Compound & Space group & Case & Functional & Remark & Result \\
\hline
RbLaO$_2$(0001) [R$\bar{3}$m] on an YGe(001) [Cmcm] substrate, fit 4 & - & - & ML-r2SCAN+rVV10 & this method failed a lab check & work of separation 0.2 J/m² \\
Hf$_2$PI$_2$ bilayer & - & - & ML-r2SCAN+rVV10 & this method failed a lab check & work of separation 0.30 J/m² \\
amorphous B54C31Si10O5 at 2.273 g/cm³ & - & - & ML-r2SCAN+rVV10 & a learned potential made the glass & formation energy 0.1 eV/atom \\
Sr$_2$Cu$_3$O$_5$ & Cmmm & (001) surface plane, from the bulk band edges & ML-r²SCAN & - & ionization energy 2.3 eV \\
β-LuGaO$_3$–β-Al$_{0.5}$In$_{0.25}$Ga$_{1.25}$O$_3$ heterointerface, coherently strained to ($\bar{2}$01)-oriented β-Al$_{0.75}$Ga$_{1.25}$O$_3$ & - & - & an ML model of a dielectric-dependent hybrid + SOC & this method failed a lab check & electron barrier from the first layer into the second -0.7 eV \\
YAg(110) [Pm$\bar{3}$m] on a C(100) [Fd$\bar{3}$m] substrate & - & - & ML-r2SCAN+rVV10 & this method failed a lab check & work of separation 3.8 J/m² \\
Gd$_2$Ni$_2$Nb & Immm & - & ML-r²SCAN & - & bulk modulus 98 GPa \\
Cu$_2$Hf$_2$O$_5$ & C2/c & - & ML-r²SCAN & - & bulk modulus 124 GPa \\
Ti$_3$CuNiBi$_4$W$_2$O$_{20}$ & P$\bar{1}$ & - & ML-HSE & - & static dielectric constant 49 \\
InGaAs (In fraction 0.5)–Al$_{0.25}$Ga$_{0.75}$As$_{0.625}$Sb$_{0.375}$ heterointerface, coherently strained to (001)-oriented GaAs & - & - & ML-HSE06 + SOC & this method failed a lab check & electron barrier from the first layer into the second 0.7 eV \\
Pa$_2$AlPd$_2$Ru$_2$Pt & P1 & - & ML-r²SCAN & without LO-TO splitting & highest zone-center phonon frequency 258 cm-1 \\
Zr2Ni2Sn & Immm & (101) surface & ML-r²SCAN & - & surface energy 1.7 J/m2 \\